# Properties predicted by machine learning for materials that may not exist

BeAl2O4(100) (olivine type) with a Zn(0001) overlayer | ML-r2SCAN+rVV10 | separation between the metal and substrate slabs: 2.01 Å
C11H12Cl4CuN2 in C2/c | ML-r2SCAN+rVV10 | volume: 11.0 Å³/atom
Ti5CrIr4 in P4/mmm | ML-r²SCAN | volume: 14.6 Å³/atom
La3Ni4Si2 in C2/m | ML-r²SCAN | elastic tensor component C11: 124 GPa
PtRhCo2 in I-4m2 | ML-r²SCAN | elastic tensor component C33: 305 GPa
Nd6NpO12 in R-3 | ML-r2SCAN shifted to the HSE06 gap | optical absorption edge at 1 μm⁻¹ (direct transitions only): 4.70 eV
CaSc2Tl2Ge3Br16 in P312 | ML-r2SCAN+rVV10 shifted to the HSE06 gap | Abbe number: 13.0
Sc4Zn2Si5 in P2/m | ML-r²SCAN | hyperbolic bandwidth: 0.000 eV
AgV2Te4 in Fd-3m | ML-r²SCAN | reflectance (λ = 650 nm): 30.8 %
ZrNpMnCoTeP in Pbca | ML-r²SCAN | elastic tensor component C11: 156 GPa
MgZnSe2 in Pmn21, In atom occupying a Mg lattice site | ML-r2SCAN+rVV10 with HSE06 band edges (remark: further charges may be stable) | (1+/0) charge transition level below the CBM: 0.28 eV
TiB2 in P6/mmm | ML-GGA-PBEsol | Young modulus: 590 GPa